These calculated values have been blurred a little, so none is exact.

Using approximate r2SCAN, we find that the segregation energy (from the interior of Si) for Sb substituting for Ge or Si at the Si0.75Ge0.25/Si(110) heterointerface (0.6×10¹⁴ per cm²) (remark: the alloy is an ordered stand-in) is about -0.1 eV.
We report the approximate r2SCAN segregation energy (from the interior of In0.5Ga0.5As) for Ga- or In-site Al at the In0.5Ga0.5As-on-InP(001) interface (0.72×10¹⁴ per cm²) as about -0.3 eV.
Approximate r2SCAN segregation energy (from the interior of Si0.5Ge0.5) for Pb substituting for Ge or Si at the Si0.5Ge0.5/Si(110) heterointerface (1.19×10¹⁴ per cm²) (remark: the alloy is an ordered stand-in): -0.07 eV.
Note that the approximate HSE06 segregation energy (from the interior of In0.5Ga0.5P) for Fe replacing Al, Ga or In at the interface of In0.5Al0.5P grown on (001) In0.5Ga0.5P (1.55×10¹⁴ per cm²) is about 0.1 eV.
For Al- or Ga-site B at the Al0.5Ga0.5As-on-GaAs(001) interface (0.78×10¹⁴ per cm²), the approximate r2SCAN segregation energy (from the interior of GaAs) is 0.0 eV.
For Bi in place of Si at the interface of GaP on Si(001) (0.84×10¹⁴ per cm²), we find the approximate r2SCAN segregation energy (from the interior of Si) to be 0.0 eV.
We consider Sn replacing Al, Ga or In at the interface of In0.5Al0.5P grown on (001) In0.5Ga0.5P (0.78×10¹⁴ per cm²), for which the approximate r2SCAN segregation energy (from the interior of In0.5Al0.5P) is about 0.0 eV.
For Al- or In-site Sc at the In0.5Al0.5As-on-InP(001) interface (1.43×10¹⁴ per cm²), the approximate r2SCAN segregation energy (from the interior of In0.5Al0.5As) is -0.1 eV.
This section concerns interstitial copper at the interface of germanium grown on (110)-oriented silicon (1.59×10¹⁴ per cm²) (remark: another sort of site lies lower), whose segregation energy (from the interior of Ge) in approximate HSE06 is about -0.3 eV.
Evaluating the segregation energy (from the interior of Ge) for Sb substituting for Ge or Si at the interface between Si0.5Ge0.5 and the Ge(001) substrate (1.55×10¹⁴ per cm²) (remark: the alloy is an ordered stand-in) with approximate HSE06 gives -0.07 eV.
Going by approximate HSE06, the segregation energy (from the interior of Si0.5Ge0.5) for the F interstitial at the interface between Si0.5Ge0.5 and the Si(111) substrate (1.95×10¹⁴ per cm²) (remark: the alloy is an ordered stand-in) should be 0.04 eV.
